Learned estimates of DFT results for real and hypothetical materials (not first-principles results)

When ZrW₂Co₉ (R-3m) is calculated with ML-r²SCAN, the product of electrical resistivity ρ and carrier mean free path λ is 16.1 ×10⁻¹⁶ Ω m².
When Rh₂Au₃ (P-3m1) is calculated with ML-r²SCAN, the product of electrical resistivity ρ and carrier mean free path λ is 9.1 ×10⁻¹⁶ Ω m².
When Ca₆Zn₂Al (Immm) is calculated with ML-r²SCAN, the product of electrical resistivity ρ and carrier mean free path λ is 31.5 ×10⁻¹⁶ Ω m².
When Ti₅Al₄ (P6₃/mcm) is calculated with ML-r²SCAN, the product of electrical resistivity ρ and carrier mean free path λ is 21.1 ×10⁻¹⁶ Ω m².
When ScInSn (Cmcm) is calculated with ML-r²SCAN, the product of electrical resistivity ρ and carrier mean free path λ is 14.9 ×10⁻¹⁶ Ω m².
When Ca₂IrPd₃Sb₄ (P-4m2) is calculated with ML-r²SCAN, the product of electrical resistivity ρ and carrier mean free path λ is 17.0 ×10⁻¹⁶ Ω m².
When Y4SnSb2 (I-42d) is calculated with ML-r2SCAN+rVV10, the product of electrical resistivity ρ and carrier mean free path λ is 51.0 ×10⁻¹⁶ Ω m².
We ran ML-r²SCAN on RhVS₂ (Pnma) and found that its product of electrical resistivity ρ and carrier mean free path λ is 49.0 ×10⁻¹⁶ Ω m².
We ran ML-r²SCAN on PtAgGe₂ (P2/m) and found that its product of electrical resistivity ρ and carrier mean free path λ is 14.1 ×10⁻¹⁶ Ω m².
We ran ML-r²SCAN on GdCoB₂ (Pnma) and found that its product of electrical resistivity ρ and carrier mean free path λ is 32.6 ×10⁻¹⁶ Ω m².
When V₂Co₂Pt (P4/mbm) is calculated with ML-r²SCAN, the product of electrical resistivity ρ and carrier mean free path λ is 21.7 ×10⁻¹⁶ Ω m².
We ran ML-r²SCAN on La₄Pd₃Si (Pmm2) and found that its product of electrical resistivity ρ and carrier mean free path λ is 22.0 ×10⁻¹⁶ Ω m².
We ran ML-r²SCAN on Zr₇Sc₈Ni₇N₄ (R-3) and found that its product of electrical resistivity ρ and carrier mean free path λ is 33.2 ×10⁻¹⁶ Ω m².
When Ho₄Mg₂Ga₉Ir (P1) is calculated with ML-r²SCAN, the product of electrical resistivity ρ and carrier mean free path λ is 25.6 ×10⁻¹⁶ Ω m².
When AlZnGa₆ (Cmmm) is calculated with ML-r²SCAN, the product of electrical resistivity ρ and carrier mean free path λ is 7.0 ×10⁻¹⁶ Ω m².
When NbCuZn (C2/c) is calculated with ML-r²SCAN, the product of electrical resistivity ρ and carrier mean free path λ is 12.1 ×10⁻¹⁶ Ω m².